These calculated values have been blurred a little, so none is exact

We ran approximate r2SCAN on beryllium diffusing interstitially in wurtzite aluminium nitride (2+ charge state) (remark: The lowest form's or the saddle's largest moves, in the smaller cell and then in HSE06, add up to over 0.8 Å, so HSE06's value is less sure) and found that its migration barrier (within the (0 0 1) plane) is 1.2 eV.
When O on C's site next to P on Si's site in 3C-SiC (F-43m) is calculated with approximate HSE06, the transition level above valence band (+2/+1) is 1.52 eV.
We ran approximate r2SCAN on K migration by the interstitial mechanism in SiO2 (P3221) (α-quartz, charge +1) and found that its migration barrier (along [0 0 1]) is 0.42 eV.
When C on Ga's site next to interstitial N in wurtzite GaN (P63mc) is calculated with approximate HSE06, the transition level above valence band (+1/0) is 1.54 eV.
We ran approximate HSE06 on S on O's site in monoclinic HfO2 (P21/c) and found that its transition level above valence band (0/-1) is 5.75 eV.
We ran approximate HSE06 on Ca on Zr's site next to a vacancy of O in monoclinic ZrO2 (P21/c) and found that its transition level above valence band (0/-1) is 4 eV.
We ran approximate HSE06 on a complex of a gallium-on-hafnium substitution and a nitrogen-on-oxygen substitution in HfZrO4 (hafnium zirconate) (Pc, No. 7) (an ordered alloy) and found that its transition level above valence band (+1/-2) is 2.38 eV.
When a complex of a substitutional beryllium atom and interstitial carbon in C (carbon) (Fd-3m, No. 227) is calculated with approximate HSE06 (remark: Be_C–C_i(+2) has rearranged away from the named sites), the binding energy (positive if they attract) (Fermi level at mid-gap) is 4.49 eV.
When a complex of a calcium-on-gallium substitution and a nitrogen-on-oxygen substitution in β-gallium sesquioxide is calculated with approximate HSE06 (remark: Ca_Ga–N_O(+1) has rearranged away from the named sites; the host may rearrange around Ca_Ga–N_O(+1)), the transition level above valence band (+1/-1) is 2.07 eV.
We ran approximate HSE06 on a complex of a phosphorus-on-germanium substitution and a vacant silicon site in zinc-blende SiGe (an ordered alloy) and found that its transition level above valence band (+1/0) is 0.49 eV.
When a complex of a fluorine-on-oxygen substitution and a vacant oxygen site in θ-aluminum(III) oxide (C2/m, No. 12) is calculated with approximate HSE06, the transition level below conduction band (+3/+1) is 3.58 eV.
We ran approximate HSE06 on a vacancy of O next to a vacancy of Si in ZrSiO4 (I41/amd) (remark: v_O–v_Si can rearrange into a lower defect; v_Si can rearrange into a lower defect) and found that its binding energy (positive if they attract) (v_O(+1) + v_Si(-4) → v_O–v_Si(-3)) is 3.45 eV.
When zinc diffusing interstitially in fluorite-type calcium difluoride (neutral charge state) is calculated with approximate HSE06, the migration barrier (in all three dimensions) is 1.04 eV.
When a complex of an aluminum-on-gallium substitution and a nitrogen-on-oxygen substitution in InGaZnO4 (indium gallium zinc oxide) (P2/m, No. 10) (an ordered alloy) is calculated with approximate HSE06 (remark: Al_Ga–N_O(+5) may not be converged; Al_Ga–N_O(+4) has rearranged away from the named sites; Al_Ga–N_O(+4) may not be converged), the transition level above valence band (+5/+4) is 0.28 eV.
We ran approximate r2SCAN on N migration by the interstitial mechanism in GaAs (F-43m) (zinc-blende, charge -1) and found that its migration barrier (in all three dimensions) is 1.4 eV.
When a complex of a substitutional bismuth atom and a substitutional platinum atom in c-elemental silicon is calculated with approximate HSE06, the transition level above valence band (+1/0) is 0.81 eV.